Tl<sub>2</sub>Ti<sub>5</sub>O<sub>11</sub> (C2/m, monoclinic) by ML-r2SCAN + SOC → spin-splitting energy ΔE (VB) 0.00 meV